Neural-network predictions for materials that may not exist

Compound	Space group	Method	Result
NaGaSiO₄	P6₃	ML-r2SCAN	integrated intensity of the strongest infrared absorption band 1017 km/mol
Ca₂TaN₃	Cmce	ML-r²SCAN shifted to the HSE06 gap	Abbe value 14.7